Surrogate-model predictions

| Crystal | Theory | Remark | W_sep [J/m^2] |
|---|---|---|---|
| B2 HoHg(111)/cubic zinc telluride (111)A interface | estimated r2SCAN+rVV10 | this method failed a lab check: work of separation | 1.8 |
| magnesium fluoride (110) (rutile type)–lanthanum(001) interface | estimated r2SCAN+rVV10 | this method failed a lab check: a work of adhesion's change between two substrates | 0.7 |
| ferroelectric orthorhombic hafnium oxide (110)/orthorhombic barium zinc fluoride (010) interface | estimated r2SCAN+rVV10 | - | 1.2 |
| cubic potassium hexafluorosilicate (110)/ilmenite-type calcium stannate (101̄4) interface | estimated r2SCAN+rVV10 | - | 0.94 |
| P-62m NaO(10-10) on Fm-3m Rb2Te(110) | estimated r2SCAN+rVV10 | - | 0.88 |
| cubic zirconium carbide (100)/Pu2C3-type yttrium sesquicarbide (110) interface | estimated r2SCAN+rVV10 | - | 2.19 |
| zirconia(1̄11) (baddeleyite structure)–nickel(111) interface | estimated r2SCAN+rVV10 | this method failed a lab check: a work of adhesion's change between two substrates | 1.47 |
| R-3c LaAlO3(10-14) on Pnnm OsAs2(010) | estimated r2SCAN+rVV10 | - | 0.92 |